Task: estimate the ML-r2SCAN result for the (10-10) surface of Hf3Cu4Ge2 [P-62m].
Answer: E$_{vac}$ − E$_F$ 4.1 eV

Task: estimate the ML-r²SCANh result for Gd4Si4GeAs2O21 [P4/nmm] (remark: without LO-TO splitting).
Answer: ω$_{max}$(Γ) 1047 cm⁻¹

Q: What does ML-r²SCAN with hybrid band edges give for amorphous Ta0.7Nd0.3O2.2 on GaN (remark: a learned potential made the glass; this method failed a lab check; 4f levels left out)?
A: The conduction band offset (insulator relative to the semiconductor) is 1.6 eV.

Q: What does an ML model of a learned potential give for S-Sb-Te glass (17 at.% Sb and 11 at.% Te, balance S)?
A: The density is 3.4 g/cm^3.